Approximate values: calculated results with some random noise added.

The approximate r2SCAN with HSE06 band edges number for the hole barrier of RhSi on ZnO(000-1) (remark: this method failed its lab check) is about 1.67 eV.
The approximate r2SCAN meta-GGA result for the segregation energy at the deepest site of the Br impurity in Ag at T = 650 K is -0.55 eV.
For a system consisting of the junction between the In0.25Ga0.75As layer and the underlying (001)-oriented GaAs, the approximate HSE06 hybrid DFT valence band offset (In0.25Ga0.75As less GaAs) is about 0.22 eV.
For a system consisting of N on O's site next to Sb on Sn's site in rutile SnO2 (P42/mnm), the approximate r2SCAN meta-GGA binding energy (positive if they attract) (N_O(-1) + Sb_Sn(+1) → N_O–Sb_Sn(0)) is 0.80 eV.
The predicted hole barrier from the first layer into the second for the In0.25Al0.75As/In0.8125Al0.1875As0.75P0.25 heterojunction grown on InP(001), using approximate HSE06 + SOC, is -0.31 eV.
Using approximate HSE06 hybrid DFT, we find that the transition level below conduction band (-1/-2) for Ga substituting for Si adjacent to B substituting for Si in 4H-silicon carbide (P6_3mc, hexagonal) is about 2.29 eV.
The approximate r2SCAN meta-GGA number for the migration barrier (in all three dimensions) of Co migration by the interstitial mechanism in SiGe (F-43m, ordered zinc-blende, charge 0, unpaired electrons: 1) (remark: The lowest form's or the saddle's largest moves, in the smaller cell and then in HSE06, add up to over 0.8 Å, so HSE06's value is less sure; In HSE06 the form with 3 unpaired electrons is 0.11 eV lower, and its own barrier is 0.89 eV) is about 0.16 eV.
System: a Ni5Ga3/GaN(10-10) Schottky contact (remark: this method failed its lab check); functional: approximate r2SCAN with HSE06 band edges; electron barrier: about 1.32 eV.
In the approximate r2SCAN meta-GGA description of H at an interstitial site adjacent to H at an interstitial site in sinoite (disilicon dinitride oxide), the binding energy (positive if they attract) (H_i(-1) + H_i(+1) → H_i–H_i(0)) is about 3.53 eV.
Approximate r2SCAN meta-GGA puts the migration barrier (in all three dimensions) for interstitial Br (Br(i)) diffusion in zinc telluride (F-43m, cubic, zinc-blende, q=+1) (remark: The final single points moved r2SCAN's barrier by -0.15 eV, so it depends on the k-points, or on which electronic state a run finds) at 1.23 eV.
Method: approximate HSE06 hybrid DFT; property: binding energy (positive if they attract) (Fermi level at the valence band's top); structure: Re substituting for Mo adjacent to N substituting for S in 2H-molybdenum disulfide (remark: the donor level of Re_Mo is probably too deep); value: -0.02 eV.
Turning to the Ge/Si0.21875Ge0.6875Sn0.09375 heterojunction grown on Ge(110), the approximate HSE06 + SOC electron barrier from the first layer into the second amounts to about -0.1 eV.
The approximate HSE06 hybrid DFT binding energy (positive if they attract) (between neutral defects) for Si substituting for As adjacent to Ga on the As site in ZB gallium arsenide is 0.57 eV.
For the binding energy (positive if they attract) (Hf_In(+1) + Hf_In(+1) → Hf_In–Hf_In(+2)) for Hf on In's site next to Hf on In's site in InGaZnO4 (P2/m, an ordered alloy), the approximate HSE06 hybrid DFT value is 0.6 eV.
Result for a missing Al atom adjacent to Si substituting for Al in B3 aluminum arsenide (remark: Si_Al–v_Al can rearrange into a lower defect), approximate r2SCAN meta-GGA level, lowest energy found relative to the nearest pair (charge -2, 5.68 Å apart): 0.24 eV.
The approximate HSE06 hybrid DFT binding energy (positive if they attract) (between neutral defects) for a missing S atom adjacent to W substituting for Mo in 2H-molybdenum disulfide is -0.10 eV.
Here the segregation energy from the bulk for an atom of phosphorus inserted among 5 Pt and 3 Si neighbours in a void of the amorphous Pt0.50Si0.50 contact film on Si (sample no. 3, site no. 3) (remark: the film changed) is given by approximate HSE06 + SOC as -0.13 eV.
With exchange and correlation described by approximate r2SCAN (VASP, on a learned potential's structure, mesh ang: 32), the segregation energy per defect for the C-doped Ru (10-13) GB (interstitial site 1) is -1.4 eV.
